ML estimates for materials that may not exist (not first-principles results):

Ti₀.₅₂Hf₀.₄₈O₂ glass
functional: ML-r2SCAN+rVV10
remark: a learned potential made the glass
material density: 6.74 g/cm3

Al₂O₃-GeO₂-Y₂O₃-Ga₂O₃ glass (34.7 mol% GeO₂, 14 mol% Y₂O₃ and 3.3 mol% Ga₂O₃, balance Al₂O₃)
functional: ML-r2SCAN+rVV10
remark: a learned potential made the glass
material density: 3.98 g/cm3

Y₂O₃-Al₂O₃-CaO glass (22.1 mol% Al₂O₃ and 7.7 mol% CaO, balance Y₂O₃)
functional: ML-r2SCAN+rVV10
remark: a learned potential made the glass
material density: 4.67 g/cm3

SiO₂-ZnO glass (50 mol% ZnO, balance SiO₂)
functional: ML-r2SCAN+rVV10
remark: a learned potential made the glass
material density: 3.58 g/cm3

HfO₂-Al₂O₃-ZrO₂-TiO₂ glass (19 mol% Al₂O₃, 15.5 mol% ZrO₂ and 9.5 mol% TiO₂, balance HfO₂)
functional: ML-r2SCAN+rVV10
remark: a learned potential made the glass
material density: 6.89 g/cm3

Si₀.₅Mg₀.₂₆Y₀.₁₆Ba₀.₀₈OxNy glass (N/(N+O) = 0.3)
functional: ML-r2SCAN+rVV10
remark: a learned potential made the glass
material density: 3.59 g/cm3

Al₂O₃-TiO₂ glass (41.3 mol% TiO₂, balance Al₂O₃)
functional: ML-r2SCAN+rVV10
remark: a learned potential made the glass
material density: 3.41 g/cm3

amorphous Cu53N41Si6
functional: ML-DFT (r2SCAN)
remark: a learned potential made the glass
material density: 5.51 g/cm3

Si₀.₉₅Sr₀.₀₅OxNy glass (N/(N+O) = 0.38)
functional: ML-r2SCAN+rVV10
remark: a learned potential made the glass
material density: 2.72 g/cm3

SnO₂-Al₂O₃-In₂O₃-SiO₂ glass (20 mol% Al₂O₃, 14.7 mol% SiO₂ and 13.3 mol% In₂O₃, balance SnO₂)
functional: ML-r2SCAN+rVV10
remark: a learned potential made the glass
material density: 5.35 g/cm3

amorphous Sb37W63
functional: ML-r2SCAN+rVV10
remark: a learned potential made the glass
material density: 13.06 g/cm3

Si₀.₅₄Hf₀.₄₆OxNy glass (N/(N+O) = 0.48)
functional: ML-r2SCAN+rVV10
remark: a learned potential made the glass
material density: 6.22 g/cm3

Ca₀.₈₄B₀.₁₆OxNy glass (N/(N+O) = 0.14)
functional: ML-r2SCAN+rVV10
remark: a learned potential made the glass
material density: 2.86 g/cm3

Si₀.₅₇Te₀.₄₃O₂ glass
functional: ML-r2SCAN+rVV10
remark: a learned potential made the glass
material density: 3.85 g/cm3

non-crystalline Co₅₀Fe₈P₂₈Ta₁₄
functional: ML-DFT (r2SCAN)
remark: a learned potential made the glass
material density: 9.51 g/cm3

As₂₄P₁₇Sb₃₂Te₂₇ glass
functional: ML-r2SCAN+rVV10
remark: a learned potential made the glass
material density: 5.43 g/cm3

non-crystalline B₁₈Co₆₁Fe₁₃Y₈
functional: ML-DFT (r2SCAN)
remark: a learned potential made the glass
material density: 7.59 g/cm3

S₃₆Sn₉Te₅₅ glass
functional: ML-r2SCAN+rVV10
remark: a learned potential made the glass
material density: 4.80 g/cm3

amorphous P82Co16Zr2
functional: ML-DFT (r2SCAN)
remark: a learned potential made the glass
material density: 4.07 g/cm3

amorphous Fe75Al25 oxide
functional: ML-r2SCAN+rVV10
remark: a learned potential made the glass
material density: 4.66 g/cm3

Ge₁₀Se₇₅Si₁₅ glass
functional: ML-r2SCAN+rVV10
remark: a learned potential made the glass
material density: 3.74 g/cm3

amorphous La44Si37Al19 oxide
functional: ML-r2SCAN+rVV10
remark: a learned potential made the glass
material density: 4.53 g/cm3

As₁₄Sb₄₃Te₄₃ glass
functional: ML-r2SCAN+rVV10
remark: a learned potential made the glass
material density: 5.85 g/cm3

La₀.₇₉Zr₀.₂₁OxNy glass (N/(N+O) = 0.45)
functional: ML-r2SCAN+rVV10
remark: a learned potential made the glass
material density: 5.97 g/cm3

Si₀.₆₅Zn₀.₃₅OxNy glass (N/(N+O) = 0.22)
functional: ML-r2SCAN+rVV10
remark: a learned potential made the glass
material density: 3.28 g/cm3

B₂O₃-Ta₂O₅ glass (48 mol% Ta₂O₅, balance B₂O₃)
functional: ML-r2SCAN+rVV10
remark: a learned potential made the glass
material density: 5.19 g/cm3

amorphous Si16Ge6Te78
functional: ML-r2SCAN+rVV10
remark: a learned potential made the glass
material density: 5.00 g/cm3

P₀.₅₆Ba₀.₄₄OxNy glass (N/(N+O) = 0.46)
functional: ML-r2SCAN+rVV10
remark: a learned potential made the glass
material density: 4.30 g/cm3

amorphous Zr58Cu42 oxide
functional: ML-r2SCAN+rVV10
remark: a learned potential made the glass
material density: 5.61 g/cm3

Nb₀.₈₂Si₀.₁₃Ga₀.₀₅O₂.₃₈₅ glass
functional: ML-r2SCAN+rVV10
remark: a learned potential made the glass
material density: 3.90 g/cm3

In₀.₇₁Ga₀.₂Zn₀.₀₉O₁.₄₅₅ glass
functional: ML-r2SCAN+rVV10
remark: a learned potential made the glass
material density: 6.52 g/cm3

non-crystalline B₁₄Fe₃₀Si₁₁Ti₄₅
functional: ML-DFT (r2SCAN)
remark: a learned potential made the glass
material density: 5.40 g/cm3